Wherever a method is named below, the value is a machine-learned estimate of what it would give, not a calculation or measurement. Some random noise has been added.

Estimated HSE predicts the pairing energy (positive if bound) for neutral defects for a defect pair of cobalt at the tin position and an interstitial niobium atom (Co_Sn–Nbᵢ) in rutile SnO₂ to be 5.2 eV.
Result for As on the Se sublattice and As at a site normally held by Mo in adjacent positions in the 1L MoSe2 lattice, estimated HSE level, pair binding strength (energy by which the neutral pair lies below its separate neutral constituents): about 0.7 eV.
Going by estimated HSE, the defect binding energy (pair and separate parts all uncharged, positive means bound) for a single La atom replacing Te and an added S atom on top of the layer side by side in 1L MoTe2 should be about 1.81 eV.
In this work, the binding energy for neutral defects (positive = bound) for Se on O's site next to interstitial Sc in β-Ga2O3 (C2/m) at the estimated HSE level is about -0.73 eV.
Turning to the complex formed by an interstitial Na atom and an interstitial Zn atom (Na_{i}–Zn_{i}) in quartz (SiO2) (P3221), the estimated HSE pairing energy (neutral pair from neutral constituents, energy cost of separating the pair) amounts to 0.8 eV.
The pairing energy (neutral pair from neutral constituents, positive means attraction) that estimated HSE assigns to the (V_W + N_S) complex in 2H-WS2 is 0.3 eV.
With estimated HSE, the pair binding energy for neutral defects (energy cost of separating the pair) for a S–Sc defect pair (S_O–Sc_i) in HfO2 (Pca2_1) is 0.9 eV.
In estimated HSE, the pair binding energy for neutral defects (isolated defects minus complex) associated with Se on As's site next to interstitial S in cubic BAs (F-43m) is 1.6 eV.
For a vacancy of Se next to Br on Se's site in 2H-WSe2 (P63/mmc), we find the estimated HSE complex binding energy (isolated defects minus complex) for neutral defects to be 1.0 eV.
For the $\mathrm{Ag_{i}}$–$\mathrm{Pt_{i}}$ pair in zircon-type ZrSiO$_{4}$, estimated HSE gives the complex binding energy (neutral defects, isolated defects minus complex) as about 1.38 eV.
Property: binding energy (positive if they attract) (between neutral defects); system: the C$_{O}$-Cl$_{O}$ complex in MgO (magnesium oxide) (Fm$\bar{3}$m, No. 225); estimated HSE value: 4.51 eV.
When the barium–nickel complex (Ba_B–Ni_B) in h-BN (No. 194) is treated with estimated HSE, the binding energy of the complex for neutral defects (positive means attraction) is 1.9 eV.
When Zr_W–Co_W in 2H-WS₂ is treated with estimated HSE, the binding energy (positive if they attract) (between neutral defects) is 0.5 eV.
What does estimated HSE give for the pairing energy (energy cost of separating the pair) for neutral defects of a substitutional H impurity at the O site complexed with N in an interstitial position in MgO? 5.8 eV.
